Every entry in this file is a machine-learned estimate of what the listed functional would return, not a calculated or measured result. Some random noise has been added.

Turning to nitrogen on the Si sublattice at the interface of Si(111) with an overlayer of Bi (arsenic type) (remark: an idealized interface), the ML-predicted r²SCAN segregation energy amounts to -1.16 eV.
The ML-predicted r²SCAN prediction for the segregation energy (dopant energy at the best interface site minus that inside the semiconductor) of an extra ruthenium atom between lattice sites where ScRu meets Si(111) (remark: an idealized interface) is -2.8 eV.
The ML-predicted r²SCAN segregation energy per dopant atom for an extra silver atom between lattice sites at the buried interface of Pt (fcc)-covered Si(111) (remark: an idealized interface) is -3.4 eV.
Our ML-predicted r²SCAN estimate of the segregation energy for a single zinc interstitial in the interfacial region of Fe3Si (D03)/Si(111) (remark: an idealized interface) is -3.17 eV.
